Machine-learning estimates, not calculations

## hexagonal MgTe(11-20)/rhombohedral LaAlO3(11-20) interface
ML-estimated r2SCAN+rVV10 results
work per unit area to separate the interface into two free surfaces: 0.88 J/m2

## cubic ZnSe(110)/tetragonal CuAlSe2(101) interface
ML-estimated r2SCAN+rVV10 results
work per unit area to separate the interface into two free surfaces: 0.36 J/m2

## L12 Ni3Si(100)/tetragonal BaWO4(001) interface
ML-estimated r2SCAN+rVV10 results
remark: this method failed a lab check: work of separation
work per unit area to separate the interface into two free surfaces: 1.08 J/m2

## fcc Cu(111)/tetragonal V3B2(100) interface
ML-estimated r2SCAN+rVV10 results
work per unit area to separate the interface into two free surfaces: 4.09 J/m2

## cubic ZrB12(110)/hexagonal Mo2GaC(0001) interface
ML-estimated r2SCAN+rVV10 results
work per unit area to separate the interface into two free surfaces: 4.84 J/m2

## tetragonal NbAs(103)/orthorhombic LaRh(111) interface
ML-estimated r2SCAN+rVV10 results
work per unit area to separate the interface into two free surfaces: 2.15 J/m2

## C40 NbGe2(0001)/hexagonal Mg(0001) interface
ML-estimated r2SCAN+rVV10 results
work per unit area to separate the interface into two free surfaces: 1.92 J/m2

## Heusler Co2MnGe(100)/L12 VRh3(100) interface
ML-estimated r2SCAN+rVV10 results
work per unit area to separate the interface into two free surfaces: 5.03 J/m2

## I4/mmm NbPd3(101) on R-3m RbLaSe2(10-14)
ML-estimated r2SCAN+rVV10 results
remark: this method failed a lab check: work of separation
work per unit area to separate the interface into two free surfaces: 1.66 J/m2

## bcc Nb(110)/orthorhombic CaTi2O4(010) interface
ML-estimated r2SCAN+rVV10 results
work per unit area to separate the interface into two free surfaces: 2.8 J/m2

## AlB2-type YbSi2(11-21)/hexagonal NiSb(0001) interface
ML-estimated r2SCAN+rVV10 results
work per unit area to separate the interface into two free surfaces: 3.1 J/m2

## hexagonal Co(10-10)/rhombohedral RbLaO2(0001) interface
ML-estimated r2SCAN+rVV10 results
remark: this method failed a lab check: work of separation
work per unit area to separate the interface into two free surfaces: 0.49 J/m2

## Ba(110)/Si-terminated A15-structured V3Si(111)
ML-estimated r2SCAN+rVV10 results
remark: this method has passed no lab check, and failed one on pairs that react
reversible work per unit area to separate the interface into two free surfaces: 1.85 J/m2

## Be(0001) on LiF(110) (rock salt structure)
ML-estimated r2SCAN+rVV10 results
remark: this method failed a lab check: a work of adhesion's change between two substrates
reversible work per unit area to separate the interface into two free surfaces: 0.55 J/m2

## tetragonal MoO2(101)/rhombohedral KHoS2(10-14) interface
ML-estimated r2SCAN+rVV10 results
remark: this method failed a lab check: work of separation
work per unit area to separate the interface into two free surfaces: 0.97 J/m2

## Li(110) on AlF3(01−12) (rhombohedral trifluoride structure)
ML-estimated r2SCAN+rVV10 results
remark: this method failed a lab check: a work of adhesion's change between two substrates
reversible work per unit area to separate the interface into two free surfaces: 1.16 J/m2

## P63/mmc Ho(0001) on P4/mmm MnPt(101)
ML-estimated r2SCAN+rVV10 results
work per unit area to separate the interface into two free surfaces: 3.4 J/m2

## cubic GaAs(110)/antifluorite K2Te(110) interface
ML-estimated r2SCAN+rVV10 results
work per unit area to separate the interface into two free surfaces: 0.5 J/m2

## cubic ScPt(110)/cubic InSb(110) interface
ML-estimated r2SCAN+rVV10 results
remark: this method failed a lab check: work of separation
work per unit area to separate the interface into two free surfaces: 1.57 J/m2

## hcp Er(0001)/C15 YPt2(111) interface
ML-estimated r2SCAN+rVV10 results
work per unit area to separate the interface into two free surfaces: 3.86 J/m2

## C2/m ZnV2O6(001) on R-3 La4Ti3O12(0001)
ML-estimated r2SCAN+rVV10 results
work per unit area to separate the interface into two free surfaces: 0.44 J/m2

## cubic LuRh2(100)/cubic ZnSe(100) interface
ML-estimated r2SCAN+rVV10 results
remark: this method failed a lab check: work of separation
work per unit area to separate the interface into two free surfaces: 1.97 J/m2

## I4/mmm In(001) on P63/mmc Pt2B(10-10)
ML-estimated r2SCAN+rVV10 results
work per unit area to separate the interface into two free surfaces: 2.22 J/m2

## P21/m Ta2Se3(10-1) on P63/mmc Ru(0001)
ML-estimated r2SCAN+rVV10 results
work per unit area to separate the interface into two free surfaces: 1.72 J/m2

## fcc Rh(110)/TiO2(101) (I41/amd) interface
ML-estimated r2SCAN+rVV10 results
remark: this method failed a lab check: work of separation
work per unit area to separate the interface into two free surfaces: 1.43 J/m2

## monoclinic MoO2(10-1)/trigonal Li2CeP2(0001) interface
ML-estimated r2SCAN+rVV10 results
remark: this method failed a lab check: work of separation
work per unit area to separate the interface into two free surfaces: 0.89 J/m2

## cubic Ir(111)/monoclinic HgCdO2(11-1) interface
ML-estimated r2SCAN+rVV10 results
remark: this method failed a lab check: work of separation
work per unit area to separate the interface into two free surfaces: 1.64 J/m2

## hexagonal Be(0001)/orthorhombic YCuS2(001) interface
ML-estimated r2SCAN+rVV10 results
remark: this method failed a lab check: work of separation
work per unit area to separate the interface into two free surfaces: 0.64 J/m2

## tetragonal Nb3Si2(100)/orthorhombic SrGd2O4(001) interface
ML-estimated r2SCAN+rVV10 results
remark: this method failed a lab check: work of separation
work per unit area to separate the interface into two free surfaces: 2.01 J/m2

## cubic CoGa(110)/fcc Pt(100) interface
ML-estimated r2SCAN+rVV10 results
work per unit area to separate the interface into two free surfaces: 4.28 J/m2

## cubic InP(100)/monoclinic Li3TaO4(001) interface
ML-estimated r2SCAN+rVV10 results
work per unit area to separate the interface into two free surfaces: 0.91 J/m2

## Fd-3m Si(110) on Fm-3m Xe(111)
ML-estimated r2SCAN+rVV10 results
work per unit area to separate the interface into two free surfaces: 0.18 J/m2